# Output of a DFT surrogate for possibly hypothetical materials (not first-principles results)

When Ba4RhNbSe8 [Cmmm] (at 300 K) is calculated with ML-r2SCAN+U, the lattice thermal conductivity is 1.0 W/(m K).

We ran ML-r2SCAN meta-GGA on Mg6Co(AlN2)2N3 [P21212] (calculated at 300 K) and found that its lattice thermal conductivity is 11 W/(m K).

We ran ML-r2SCAN meta-GGA on Li4Cd3(AsO4)3Cl [P-43n] (calculated at 300 K) and found that its lattice thermal conductivity is 3.2 W/(m K).

When ScNbO4 [C2/c] (calculated at 300 K) is calculated with ML-r2SCAN meta-GGA, the lattice thermal conductivity is 5 W/(m K).

We ran ML-r2SCAN meta-GGA on NaGaMo2O8 [C2/m] (calculated at 300 K) and found that its lattice thermal conductivity is 2.0 W/(m K).

When ordered Sr0.875Ca0.125CrO4 [P1] (calculated at 300 K) is calculated with ML-r2SCAN meta-GGA, the lattice thermal conductivity is 1.2 W/(m K).

We ran ML-r2SCAN meta-GGA on Be2Sn [Fm-3m] (calculated at 300 K) and found that its lattice thermal conductivity is 31 W/(m K).

When RbIn3Te2O11 [Cc] (calculated at 300 K) is calculated with ML-r2SCAN meta-GGA, the lattice thermal conductivity is 2.4 W/(m K).

We ran ML-r2SCAN meta-GGA on Y2GeO5 [C2/c] (at 300 K) and found that its lattice thermal conductivity is 3.1 W/(m K).

We ran ML-r2SCAN+rVV10 on CaAu2PtSeS3 [P1] (at 300 K) and found that its lattice thermal conductivity is 1.9 W/(m K).

When Ba6Co(CN2)2N3 [P21212] (calculated at 300 K) is calculated with ML-r2SCAN meta-GGA, the lattice thermal conductivity is 1.0 W/(m K).

When Ba2TiMnS5 [Cmc21] (calculated at 300 K) is calculated with ML-r2SCAN+rVV10, the lattice thermal conductivity is 1.5 W/(m K).

We ran ML-r2SCAN meta-GGA on FeHfTe [P21212] (calculated at 300 K) and found that its lattice thermal conductivity is 9 W/(m K).

We ran ML-r2SCAN+U on Mg2NiO3 [Pmmn] (calculated at 300 K) and found that its lattice thermal conductivity is 29 W/(m K).

We ran ML-r2SCAN meta-GGA on Si2GeSb4O12 [P-1] (at 300 K) and found that its lattice thermal conductivity is 1.5 W/(m K).

We ran ML-r2SCAN meta-GGA on Sr3Ga3Ge2SbO14 [P321] (at 300 K) and found that its lattice thermal conductivity is 1.8 W/(m K).

We ran ML-r2SCAN meta-GGA on La2Si3Bi2O12 [P-3] (calculated at 300 K) and found that its lattice thermal conductivity is 1.3 W/(m K).

When MoP6Se2O21 [P31m] (calculated at 300 K) is calculated with ML-r2SCAN+U, the lattice thermal conductivity is 1.5 W/(m K).

We ran ML-r2SCAN meta-GGA on Be3(BO3)2 [R-3c] (calculated at 300 K) and found that its lattice thermal conductivity is 18 W/(m K).

We ran ML-r2SCAN meta-GGA on Ca2ScTaO6 [P21/c] (at 300 K) and found that its lattice thermal conductivity is 5 W/(m K).

When BaCu2O4 [P4/mbm] (calculated at 300 K) is calculated with ML-r2SCAN+U, the lattice thermal conductivity is 9 W/(m K).

When Na2SrGeSb2(PO4)6 [C2/c] (calculated at 300 K) is calculated with ML-r2SCAN meta-GGA, the lattice thermal conductivity is 1.6 W/(m K).

We ran ML-r2SCAN+rVV10 on MnNb2Te4 [C2/m] (at 300 K) and found that its lattice thermal conductivity is 2.9 W/(m K).

We ran ML-r2SCAN meta-GGA on Ag2HfO3 [R3c] (at 300 K) and found that its lattice thermal conductivity is 2.0 W/(m K).

When ScAlSe3 [Pnma] (calculated at 300 K) is calculated with ML-r2SCAN+rVV10, the lattice thermal conductivity is 5 W/(m K).

When K3BAs2 [C2/c] (calculated at 300 K) is calculated with ML-r2SCAN+rVV10, the lattice thermal conductivity is 0.8 W/(m K).

We ran ML-r2SCAN+rVV10 on KZnP [P63/mmc] (calculated at 300 K) and found that its lattice thermal conductivity is 7 W/(m K).

When Ga4AsP3 [P-43m] (at 300 K) is calculated with ML-r2SCAN+rVV10, the lattice thermal conductivity is 55 W/(m K).

We ran ML-r2SCAN meta-GGA on ZnAlAsO [P63mc] (calculated at 300 K) and found that its lattice thermal conductivity is 11 W/(m K).

When Ba3Sr2MgO6 [I-4m2] (calculated at 300 K) is calculated with ML-r2SCAN meta-GGA, the lattice thermal conductivity is 1.7 W/(m K).

We ran ML-r2SCAN+rVV10 on NbV7O8F24 [Cm] (calculated at 300 K) and found that its lattice thermal conductivity is 1.4 W/(m K).

When scheelite-type SrCrO4 (calculated at 300 K) is calculated with ML-r2SCAN meta-GGA, the lattice thermal conductivity is 2.5 W/(m K).